Properties predicted by machine learning.

PtAg<sub>2</sub>F<sub>8</sub> (#12) (absolute temperature 300 K) was studied in ML-r2SCAN meta-GGA, where its lattice contribution to thermal conductivity in the isotopically pure limit equals 1.27 W/m·K.

Interstitial H in MgGa2O4 (P4122) was studied in an ML model of the study of a defect (r²SCAN, against HSE06's band edges) (remark: further charges may be stable), where its E<sub>form</sub> (mid-gap Fermi level, growth conditions favoring the defect) equals 0.70 eV.

Within ML-r2SCAN meta-GGA, Cu<sub>3</sub>Li<sub>4</sub> (#191) is found to have a G of 25.0 GPa.

amorphous Sb66Al34 oxide was studied in an ML model of a learned potential, where its density equals 4.13 g/cm³.